Please note that all values here are machine-learned estimates of the indicated method's results, not actual calculations or measurements. Some random noise has been added.

The binding energy (drop in energy from two distant neutral defects to one neutral pair) for a pair of adjacent defects in monolayer WS2 comprising the As-on-S substitution and an extra Cl atom on the monolayer, according to ML-predicted HSE06, is 1.6 eV.
ML-predicted HSE06 puts the pair binding energy (energy of the isolated neutral defects minus that of the neutral pair) for one Zr atom in an interstitial position as a nearest neighbour of the Sc_i defect in MgO at 3.38 eV.
Our ML-predicted HSE06 estimate of the binding energy (neutral pair relative to its separate neutral parts, positive if bound) for a vacant Sb site and substitutional Re on the Ga site side by side in GaSb is 1.4 eV.
If ML-predicted HSE06 is used for Mn at an interstitial site and the S interstitial side by side in zinc-blende GaAs, the resulting binding energy (drop in energy from two distant neutral defects to one neutral pair) is 1.55 eV.
The ML-predicted HSE06 result for the pair dissociation energy (energy needed to split the neutral pair into isolated neutral defects) of H at an interstitial site and Zr at an interstitial site on neighbouring sites in diamond is about 5.4 eV.
The ML-predicted HSE06 value of the defect-pair binding energy for the centre in In0.5Ga0.5As, with In and Ga in alternate (001) planes (the real alloy is mostly random) resulting from the capture of a single Mn interstitial by the In vacancy (remark: all defects neutral) is 3.4 eV.
The pair binding energy obtained with ML-predicted HSE06 for an interstitial Cu atom in the first coordination shell of F at a site normally held by Se in ZnSe (F-43m) (remark: all defects neutral) is 0.7 eV.
Method: ML-predicted HSE06; property: neutral-pair binding energy; structure: the 1NN complex of a single Nb interstitial with a single Br atom replacing N in Si3N4; value: -0.3 eV.
Within ML-predicted HSE06, the binding energy (drop in energy from two distant neutral defects to one neutral pair) for an interstitial Hf atom adjacent to Pd at an interstitial site in Hf0.5Zr0.5O2 in hafnia's polar orthorhombic form, with Hf and Zr in alternate (001) planes comes to 1.5 eV.
We consider a defect pair in fluorite CaF2 with N substituting for F next to Ag at a site normally held by Ca, for which the ML-predicted HSE06 complex binding energy (sum of the two neutral formation energies minus that of the neutral pair) is 2.3 eV.
The pair stabilization energy (energy saved by combining two neutral defects into a neutral complex) that ML-predicted HSE06 assigns to a defect pair in tetragonal SrTiO3 with a single Ti vacancy next to a single Ru atom replacing Ti is 1.3 eV.
Here the neutral-pair binding energy for 4H-SiC containing the C_i defect and one Li atom in place of a host Si atom as nearest neighbours is given by ML-predicted HSE06 as 3.80 eV.
In the ML-predicted HSE06 description of an adsorbed Cl atom and one Si atom in place of a host S atom in adjacent positions in the monolayer MoS2 lattice (remark: all defects neutral), the defect-pair binding energy is 3.00 eV.
Next is the first-neighbour pair formed by the W_i defect and a single Sc interstitial in SrTiO3, where ML-predicted HSE06 puts the neutral-pair binding energy at 0.9 eV.
Checked the ML-predicted HSE06 defect-pair binding energy (all species neutral, positive for attraction) for a single Si vacancy in the first coordination shell of the vanadium-on-Zr substitution in ZrSiO4 and got 5.64 eV.
Question: For a pair of adjacent defects in BN (F-43m) comprising one Mg atom in place of a host B atom and Cu substituting for B, what is the pair binding energy (energy of the isolated neutral defects minus that of the neutral pair) in ML-predicted HSE06? Answer: about 0.5 eV.
With exchange and correlation described by ML-predicted HSE06, the neutral binding energy (referenced to the two isolated neutral defects, positive if pairing is favoured) for Ru occupying one Mo site as a nearest neighbour of substitutional Ni on the Mo site in bulk 2H-MoS2 is 0.7 eV.
